Machine-learning estimates, not calculations

estimated HSE06 predicts that substitutional Sc on the Si site with Ag occupying one Si site as its nearest neighbour in α-quartz SiO2 (space group P3221) (remark: shallow levels aren't counted) has a (-2/-3) level measured from the valence band maximum of 4.4 eV.
ML-HSE06 gives a complex of O at a N site and Te replacing an O atom in orthorhombic Si2N2O a binding energy (positive if they attract) (Fermi level at the conduction band's bottom) of -0.17 eV.
surrogate HSE06 gives the W_Ge-V_Ge pair in argutite (GeO2) (remark: shallow levels aren't counted) a E(+1/0) − E_VBM of 1.09 eV.
estimated HSE06 gives a cobalt interstitial next to a chromium atom at an interstitial site in silicon a charge-conserving binding energy for Co_i(+1) + Cr_i(+1) → Co_i–Cr_i(+2) of -0.09 eV.
ML-HSE06 predicts that B on Al's site next to interstitial H in alpha-Al2O3 (space group R-3c) has a fixed-charge binding energy (q = -3) of 0.85 eV.
ML-estimated HSE06 gives a Te atom occupying an O site beside Sc substituting for Hf in monoclinic HfO2 an association energy for Sc_Hf(-1) + Te_O(+8) → Sc_Hf–Te_O(+7) of 2.39 eV.
ML-estimated HSE06 gives interstitial C next to interstitial H in tetragonal SrTiO3 (remark: shallow levels aren't counted) an energy of the +3/+2 transition below the conduction band bottom of 0.98 eV.
ML-estimated HSE06 gives the Te_Si-V_C pair in β-SiC (remark: shallow levels aren't counted) a ε(+1/0) above the valence band maximum of 2.08 eV.